Estimates from a network trained on simulations for real and hypothetical materials:

When ordered Sr$_{0.25}$Ca$_{0.75}$O (Pm$\bar{3}$m, no. 221) (at 300 K) is calculated with ML-r2SCAN, the phonon thermal conductivity of the isotopically pure crystal is 10.7 W/m-K. We ran ML-r²SCAN+rVV10 on ordered Mg$_{0.8}$Hg$_{0.2}$Te (P3m1, no. 156) (at 300 K) and found that its phonon thermal conductivity of the isotopically pure crystal is 2.61 W/m-K. When CaGeSe2 (Pm) is calculated with ML-r²SCAN+rVV10, the average lattice thermal conductivity κ$_L$ at 300 K without isotope scattering (Boltzmann transport equation, r2SCAN) is 4.4 W/m-K. We ran ML-r2SCAN on Sr$_3$BiO$_5$ (P2$_1$/m, no. 11) (at 300 K) and found that its phonon thermal conductivity of the isotopically pure crystal is 1.76 W/m-K. We ran ML-r2SCAN on Ba$_4$Ra$_2$Na$_3$Np$_3$O$_{18}$ (P$\bar{1}$, no. 2) and found that its average lattice thermal conductivity κ$_L$ at 300 K without isotope scattering (Boltzmann transport equation, r2SCAN) is 1.03 W/m-K. When Y$_2$MgSe$_4$ (Fd$\bar{3}$m, no. 227) (at 300 K) is calculated with ML-r2SCAN, the phonon thermal conductivity of the isotopically pure crystal is 5.7 W/m-K. We ran ML-r2SCAN on Li$_5$ReN$_4$ (Pmmn, no. 59) (at 300 K) and found that its phonon thermal conductivity of the isotopically pure crystal is 8.1 W/m-K. We ran ML-r2SCAN on Ni3ZnO4 (Pm-3m) and found that its average lattice thermal conductivity κ$_L$ at 300 K without isotope scattering (Boltzmann transport equation, r2SCAN) is 29.0 W/m-K. We ran ML-r2SCAN on SrZn$_2$SnH$_8$ (P$\bar{1}$, no. 2) (at 300 K) and found that its phonon thermal conductivity of the isotopically pure crystal is 1.18 W/m-K. When silicon nitride (Fd$\bar{3}$m, no. 227) is calculated with ML-r2SCAN, the average lattice thermal conductivity κ$_L$ at 300 K without isotope scattering (Boltzmann transport equation, r2SCAN) is 116 W/m-K. We ran ML-r2SCAN on GaKP4O12 (C2) and found that its average lattice thermal conductivity κ$_L$ at 300 K without isotope scattering (Boltzmann transport equation, r2SCAN) is 1.45 W/m-K. When Li4YPu3S8 (R-3m) (at 300 K) is calculated with ML-r²SCAN+rVV10, the phonon thermal conductivity of the isotopically pure crystal is 2.19 W/m-K.